orthorhombic KRb2Al3Bi12 in Pbca; ML-r²SCAN+rVV10; lattice contribution to the thermal conductivity at 300 K (directional average, single isotope per element, r2SCAN + BTE): 0.4 W/(m K)
triclinic Zn3AlGaO6 in P1, 300 K; ML-r2SCAN meta-GGA; monoisotopic lattice thermal conductivity: 20 W/(m K)
SrPd2O3 in I41/amd, at 300 K; ML-r2SCAN meta-GGA; monoisotopic lattice thermal conductivity: 5 W/(m K)
monoclinic K9InB2As6 in C2/c, 300 K; ML-r²SCAN+rVV10; monoisotopic lattice thermal conductivity: 0.5 W/(m K)
orthorhombic SnSeO3 in Cmc2_1, temperature: 300; ML-r2SCAN meta-GGA; lattice contribution to the thermal conductivity at 300 K (directional average, single isotope per element, r2SCAN + BTE): 1.6 W/(m K)
tetragonal SrCu2P2O8 in I-42d, 300 K; ML-r2SCAN meta-GGA; monoisotopic lattice thermal conductivity: 2.0 W/(m K)
LaYFeGeO6 in P1, at 300 K; ML-r²SCAN+U; monoisotopic lattice thermal conductivity: 4 W/(m K)
orthorhombic RbNiO2 in Cmce, 300 K; ML-r2SCAN meta-GGA; monoisotopic lattice thermal conductivity: 3.0 W/(m K)
orthorhombic K2CuBr2Cl2 in Cmce, 300 K; ML-r²SCAN+rVV10; monoisotopic lattice thermal conductivity: 0.7 W/(m K)
GdYZr2O7 in P-1, at 300 K; ML-r2SCAN meta-GGA; monoisotopic lattice thermal conductivity: 2.7 W/(m K)
cubic B7AlAs8 in F-43m; ML-r²SCAN+rVV10; lattice contribution to the thermal conductivity at 300 K (directional average, single isotope per element, r2SCAN + BTE): 208 W/(m K)
ilmenite-type sodium manganese trichloride, 300 K; ML-r²SCAN+U; monoisotopic lattice thermal conductivity: 1.4 W/(m K)
monoclinic Al5Sb4P in C2, temperature: 300; ML-r²SCAN+rVV10; lattice contribution to the thermal conductivity at 300 K (directional average, single isotope per element, r2SCAN + BTE): 29 W/(m K)
trigonal MgZn4Te5 in P3m1, 300 K; ML-r2SCAN meta-GGA; monoisotopic lattice thermal conductivity: 11 W/(m K)
triclinic SnV4O12 in P-1, temperature: 300; ML-r²SCAN+rVV10; lattice contribution to the thermal conductivity at 300 K (directional average, single isotope per element, r2SCAN + BTE): 2.8 W/(m K)
orthorhombic BaSrMgAsSb in Cmc2_1, 300 K; ML-r²SCAN+rVV10; monoisotopic lattice thermal conductivity: 2.2 W/(m K)
tetragonal Rb3Zn2I7 in I4/mmm, 300 K; ML-r2SCAN meta-GGA; monoisotopic lattice thermal conductivity: 0.32 W/(m K)
rhombohedral Au3AsS3 in R3c, 300 K; ML-r2SCAN meta-GGA; monoisotopic lattice thermal conductivity: 0.9 W/(m K)
CsDyF4 in P4/mmm; ML-r2SCAN meta-GGA; lattice contribution to the thermal conductivity at 300 K (directional average, single isotope per element, r2SCAN + BTE): 3.1 W/(m K)
NaMgF3 in Cmcm, at 300 K; ML-r2SCAN meta-GGA; monoisotopic lattice thermal conductivity: 4 W/(m K)
triclinic C26H20N6 in P-1, 300 K; ML-r2SCAN meta-GGA; monoisotopic lattice thermal conductivity: 1.9 W/(m K)
monoclinic Sr5LiSiAgSn2Te5 in Cc, 300 K; ML-r²SCAN+rVV10; monoisotopic lattice thermal conductivity: 0.8 W/(m K)
tetragonal MgGaAlSe4 in I-4; ML-r²SCAN+rVV10; lattice contribution to the thermal conductivity at 300 K (directional average, single isotope per element, r2SCAN + BTE): 8 W/(m K)
orthorhombic Rb2HfMg2ZnSe6 in P222_1, temperature: 300; ML-r2SCAN meta-GGA; lattice contribution to the thermal conductivity at 300 K (directional average, single isotope per element, r2SCAN + BTE): 0.8 W/(m K)
cubic Ni4SiGeO8 in F-43m, 300 K; ML-r²SCAN+U; monoisotopic lattice thermal conductivity: 30 W/(m K)
monoclinic In3AsO6 in C2, 300 K; ML-r2SCAN meta-GGA; monoisotopic lattice thermal conductivity: 4 W/(m K)
Zn4Sb2Te3 in C2, at 300 K; ML-r²SCAN+rVV10; monoisotopic lattice thermal conductivity: 6 W/(m K)
MgGa2GeN4 in I-4, at 300 K; ML-r2SCAN meta-GGA; monoisotopic lattice thermal conductivity: 94 W/(m K)
monoclinic NaLiCa2B2S6 in P2_1/c, temperature: 300; ML-r2SCAN meta-GGA; lattice contribution to the thermal conductivity at 300 K (directional average, single isotope per element, r2SCAN + BTE): 0.9 W/(m K)
tetragonal BaFe2O4 (barium monoferrite) in I4_1/a; ML-r2SCAN meta-GGA; lattice contribution to the thermal conductivity at 300 K (directional average, single isotope per element, r2SCAN + BTE): 2.5 W/(m K)
monoclinic Au2Al2Te3S in C2; ML-r2SCAN meta-GGA; lattice contribution to the thermal conductivity at 300 K (directional average, single isotope per element, r2SCAN + BTE): 0.6 W/(m K)
orthorhombic K5ScO4 in Pmmn, 300 K; ML-r2SCAN meta-GGA; monoisotopic lattice thermal conductivity: 1.7 W/(m K)